Estimated by a model fitted to DFT

| Compound | Functional | Remark | Work per unit area to separate the interface into two free surfaces [J/m2] |
|---|---|---|---|
| CoSi₂(111)/MgI₂(0001) junction | ML-r2SCAN+rVV10 | this method failed a lab check: work of separation | 0.3 |